* monoclinic calcium gold silicide (CaAu2Si) (space group P2_1/c, No. 14): ML-r2SCAN, quasi-harmonic to first order mean linear thermal expansion coefficient at 300 K from r2SCAN 15.0 ppm/°C
* GaAl2 (space group P-3m1): ML-r2SCAN, quasi-harmonic to first order mean linear thermal expansion coefficient at 300 K from r2SCAN 21.0 ppm/°C
* tetragonal aluminum gallium phosphide (Al3GaP4) (space group I4_1/acd, No. 142): ML-DFT-r2SCAN direction-averaged coefficient of linear thermal expansion (CLTE) at 300 K 4.2 ppm/°C
* Ba3Ti7Cu14O27 (space group P42/nnm): ML-DFT-r2SCAN direction-averaged coefficient of linear thermal expansion (CLTE) at 300 K 8.2 ppm/°C
* monoclinic titanium ruthenium germanide (TiRuGe2) (space group P2_1, No. 4): ML-r2SCAN, quasi-harmonic to first order mean linear thermal expansion coefficient at 300 K from r2SCAN 9.8 ppm/°C
* monoclinic calcium magnesium scandium oxide (Ca8Mg5Sc3O19) (space group C2, No. 5): ML-r2SCAN, quasi-harmonic to first order mean linear thermal expansion coefficient at 300 K from r2SCAN 10.9 ppm/°C
* monoclinic Ta2O5 (tantala) (space group C2/c, No. 15): ML-DFT-r2SCAN direction-averaged coefficient of linear thermal expansion (CLTE) at 300 K 3.2 ppm/°C
* hexagonal NaBC (space group P6_3/mmc, No. 194): ML-r2SCAN+rVV10, quasi-harmonic to first order mean linear thermal expansion coefficient at 300 K from r2SCAN 8.1 ppm/°C